According to ML-r2SCAN+rVV10, the Nb3SiTe6 bilayer (remark: this method failed a lab check) has a work of separation of 0.360 J/m².
According to ML-r2SCAN+rVV10, the WCu2Se4 bilayer (remark: this method failed a lab check) has a work of separation of 0.311 J/m².
According to ML-r2SCAN+rVV10, the CdGa2Se4 bilayer (remark: this method failed a lab check) has a work of separation of 0.275 J/m².
At the ML-r2SCAN+rVV10 level, the YTeO4(OH) bilayer (remark: this method failed a lab check) shows a work of separation of 0.440 J/m².